cubic DyPtAs [F$\bar{4}$3m, cubic] by ML-r2SCAN+rVV10 => lowest plasmon frequency 14.9 eV
orthorhombic Ti$_6$Co$_5$Sn$_2$ [Cmmm, orthorhombic] by ML-DFT (r2SCAN) => max. atomic moment 1.44 Bohr magnetons
orthorhombic Ba$_3$Mn$_2$SeO$_9$ [Pnma, orthorhombic], (100) surface plane, from the bulk band edges by ML-hybrid DFT (HSE06) => EA 3.11 eV
Pd9Cu2Ag [P4/mmm] by ML-DFT (r2SCAN) => mean sound velocity v$_m$ 2.38 km s⁻¹